Task: estimate the ML-r2SCAN with HSE06's shift result for amorphous Al62Zr38 oxide (remark: a learned potential made the glass; this method failed a lab check).
Answer: estimated E_g (Tauc) 5.5 eV